Calculated results with some random noise added

formula, system, method, remark, ε(1+/0) − E_v [eV]
m-HfO2, O_{i}–O_{i} center, approximate HSE06, O_i–O_i(0) is lower with its parts further apart, 0.82